ML estimates for real and hypothetical materials:

compound; symmetry; functional; formation energy [eV per atom]
Ce3Zr6WC2N6; C2/m; ML-DFT-r2SCAN; -1.4